ML estimates for possibly hypothetical materials (not first-principles results):

formula & symmetry & case & theory & heat of solution from its element [eV] \\
\hline
hexagonal copper (Cu) & P63/mmc, No. 194 & Sn at infinite dilution & ML-r2SCAN & 0.4 \\
tungsten (W) & - & Ge at infinite dilution & ML-r2SCAN & 1.2 \\
Sb & R-3m & dilute Ir solute & ML-r2SCAN+rVV10 & 0.8 \\
rhodium metal (Rh) & - & La at infinite dilution & ML-r2SCAN & 0.4 \\